Na3Ga3Se3SO2 (C2/c) / ML-r²SCAN+rVV10 / hole mass: 1.20 m₀
TmCuSi4B4S6 (R3) / ML-DFT (r2SCAN) / hole mass: 0.80 m₀
Y2WO6 (P42/mnm) / ML-DFT (r2SCAN) / hole mass: 2.34 m₀
Na2W2O7 (Cmc21) / ML-DFT (r2SCAN) / hole mass: 3.14 m₀
Ge2SeS (Pnma) / ML-r²SCAN+rVV10 / hole mass: 0.74 m₀
Ba3Ga2MoO9 (P-3m1) / ML-DFT (r2SCAN) / hole mass: 2.12 m₀
La7ZnSbRuCl19 (P21) / ML-r²SCAN+rVV10 / hole mass: 10.2 m₀
C16H17NO3S (P-1) / ML-DFT (r2SCAN) / hole mass: 11.9 m₀
PbMn8Si15O40 (P-1) / ML-r²SCAN+U / hole mass: 21.6 m₀
C8H13NO3S (P21) / ML-r²SCAN+rVV10 / hole mass: 9.3 m₀
CuAlSi2TeS5 (Imm2) / ML-HSE06 with spin-orbit coupling where it matters, averaged at 300 K, over all directions / HSE06 mean hole effective mass mh*: 1.10 m₀
Sr2NbN3 (Cmce) / ML-DFT (r2SCAN) / hole mass: 1.77 m₀
RbMgBr3 (Pna21) / ML-r²SCAN+rVV10 / hole mass: 4.0 m₀
Bi7TaSi8O28 (P1) / ML-DFT (r2SCAN) / hole mass: 10.2 m₀
Ca8Bi7SBr7O18 (P21/m) / ML-DFT (r2SCAN) / hole mass: 2.82 m₀
MgTl6Ag6HgBr12Cl4 (P1) / ML-r²SCAN+rVV10 / hole mass: 1.31 m₀